Estimates, from a fitted model

For each compound: ML-estimated bandgap [eV]; ML-estimated bulk modulus [GPa]
AlZr2S6 1.97 40.5
In2S2Se 1.98 33.5
GaSe0.41Te0.59 1.61 34.0
KTa0.8Nb0.2O3 3.40 162
Ba3Ce2Dy2Mo3S18 1.64 42.9
Nd1.9Sb0.1S3 2.47 82
SrHgGeS4 3.01 40.7
CaS0.05Se0.95 4.00 53
aluminum monosulfide 2.64 31.9
Rb2ZnGe3S8 3.23 23.3
Na4Mg(SiTe3)2 2.11 24.0
Sr2VOsO6 0.25 187
BaAl2B1.9Bi0.1O7 5.35 80
CuGa0.86In0.14Se2 1.56 65
Na2MgSi2O6 6.73 75
Fe2(TiO3)3 2.05 183